Machine-learning estimates for known or invented materials (not simulated directly).

When melt-quenched amorphous ZrO1.854N0.098 is calculated with ML-r²SCAN with HSE06's shift (remark: a learned potential made the glass; this method failed a lab check), the estimated Tauc gap is 4.26 eV.
When the NbRh/ZnTe(001) contact is calculated with ML-r²SCAN with HSE06 band edges (remark: this method failed a lab check), the n-type Schottky barrier height is 1.36 eV.
We ran ML-r²SCAN with hybrid band edges on a-Si0.6Sr0.4O1.6 on a GaN substrate (remark: a learned potential made the glass; this method failed a lab check) and found that its band offset CBM(Si0.6Sr0.4O1.6) − CBM(GaN) is 2.87 eV.
When the monoclinic Sr2AgSi2(010) surface (C2/m, No. 12) is calculated with ML-r²SCAN, the work function φ is 3.21 eV.